Estimates, from a fitted model

Columns: ML-estimated bandgap [electron volts]; ML-estimated Debye temperature [kelvins]; ML-estimated formation enthalpy [eV/atom]
ScTl0.97K0.03O2, 2.71 304 -2.64
AgCd5Zn6AlSe13, 2.05 216 -0.75
NH4H2VO4, 3.71 379 -1.15
KW2S4Cl, 1.27 210 -1.02
Ag0.15Li1.85In2GeS6 (Cc), 3.17 265 -0.89
Ba5In3.2La0.8Te4S7, 2.18 192 -1.67
Mn0.92Sr0.08CdTe2, 1.86 158 -0.53
CsCl0.94F0.06, 8.09 164 -2.32
AgBaSbSe4 (Pnma), 1.51 166 -0.81
Si3Cl8, 5.91 156 -1.27
Bi1.6O11Ta2Y2.4, 3.43 393 -3.01
SnGa2S3, 1.87 255 -0.76
TiCdO2.82Te0.18, 2.71 419 -2.45
Zn0.76Hg0.24Se, 1.49 228 -0.69
LiGaSiS4, 3.94 332 -1.07
SnZnK2Se4, 2.29 183 -0.98
FeMg2SrN3, 1.06 458 -0.77
NaLi2AsO4 (P2_1/m, #11), 5.61 482 -2.13
NaDy2NbO6, 4.09 422 -3.31
HfTeO, 1.23 225 -2.34
AgSe8Ga5, 1.93 230 -0.68
Li2Yb2SiS5.9Se0.1, 2.59 298 -1.74
RbLaO1.9S0.1, 4.54 302 -2.88
CuGd2Ti3O10, 2.56 478 -3.20
Ba2NF, 1.93 221 -1.99
Hg4ZnGa2S0.08Te7.92, 0.80 156 -0.31
Sb1.97Ni0.03S3, 1.65 215 -0.28
Eu0.94In0.06Te, 1.93 184 -1.87
Tb0.94Sm0.06V2BiO8, 2.62 351 -2.56
InSb0.94N0.06, 0.12 203 -0.11
Ti0.6Ge0.4N2, 2.10 813 -0.60
CsTe0.14Pd0.86Br3, 1.55 120 -1.13